Source of all values: a machine-learned model estimating the named method's output, not calculations or measurements. Some random noise has been added.

Our ML-estimated r2SCAN estimate of the energy of segregation (dopant at the optimal interface site minus dopant in the semiconductor) for the Hf_i defect at the Si(110) face beneath a layer of LaGe (remark: an idealized interface) is about -2.5 eV.
ML-estimated HSE06 puts the binding energy (positive if they attract) (between neutral defects) for La on Al's site next to P on Al's site in zinc-blende AlAs (F-43m) at 0.35 eV.
The ML-estimated r2SCAN result for the impurity-modified work of separation of Al(111) bonded to MoSi2(001) with 7.3e14 fluorine atoms per square centimetre in between (remark: not checked against measurements) is 0.9 J/m2.
Applied to the Mo_i defect attached to the Sn4V complex in Ge (remark: all defects neutral), ML-estimated HSE06 gives the interstitial trapping energy as 1.8 eV.
